These calculated values have been blurred a little, so none is exact.

Approximate HSE06 hybrid DFT predicts the three-dimensional migration energy for interstitial Ta (Ta_i) diffusion in bixbyite yttrium sesquioxide (charge state +5) (remark: r2SCAN's barrier changed by -0.42 eV from the smaller supercell to the larger, so it may not be converged in the cell's size; In r2SCAN a form with the displaced host atom further from the guest, or the host further rearranged, lies up to 0.8 eV below the lowest compact form) to be about 1.80 eV.
Modelling the MgI2/SnS2 vdW heterojunction (remark: this method failed a lab check: barrier for holes) with approximate r2SCAN+rVV10 with HSE06 band edges, one finds that the VBM of SnS2 relative to MgI2 is about -1.10 eV.
Property: migration energy (Em) parallel to [0 0 1]; system: interstitial He (He_i) diffusion in zinc monoxide (ZnO) (charge state 0); approximate HSE06 hybrid DFT value: 0.7 eV.
For the Pm-3m SrTl(110)/Pnma SrSnO3(001) interface (remark: this method failed a lab check: a barrier's change between two metals on one substrate), the φBp expected from approximate r2SCAN+rVV10 with HSE06 band edges is 3.69 eV.
Based on approximate r2SCAN meta-GGA, the three-dimensional migration energy for Ag migration by the interstitial mechanism in InGaAs2 (P-4m2, ordered zinc-blende, charge +1) is estimated at about 0.3 eV.
For Al on Zn's site next to Sn on Ga's site in InGaZnO4 (P2/m, an ordered alloy), approximate HSE06 hybrid DFT gives the binding energy Eb (neutral pair from neutral constituents, energy cost of separating the pair) as 0.0 eV.
Q: What is the approximate r2SCAN meta-GGA maximum E_saddle among steps that move the dopant for diffusion of the Re_Ti-V_Ti complex in rock-salt titanium(IV) carbide (remark: The search reached its limit of time before it had tried every likely hop, so a lower path is likelier than usual; The C atoms round a vacancy of Ti can bond to each other in many ways, of which a search meets only some)? A: about 5.35 eV.
The VBM of LaGaO3 relative to KTa0.25Nb0.75O3 for the LaGaO3–KTaxNb1−xO3 (x = 0.25) heterointerface, pseudomorphic on KTa0.25Nb0.75O3(001), according to approximate dielectric-dependent hybrid + spin-orbit coupling, is about 0.0 eV.
Note that the approximate r2SCAN meta-GGA three-dimensional migration energy for Fe migration by the interstitial mechanism in BN (F-43m, zinc-blende, charge +2) (remark: At the highest saddle the closed shell isn't the lowest electronic state) is 3.8 eV.
Our approximate HSE06 hybrid DFT estimate of the binding energy Eb ((H_i–H_i)⁺² from H_i⁺¹ + H_i⁺¹, energy cost of separating the pair) for H in an interstitial position adjacent to H in an interstitial position (H_i–H_i) in zinc-blende carborundum is about -0.2 eV.
Within the approximate r2SCAN meta-GGA approximation, the E_rel (lowest found at r = 3.79 Å, q = +3, zero at the nearest pair) for F on O's site next to a vacancy of O in alpha-Al2O3 (R-3c) takes the value about 0.27 eV.
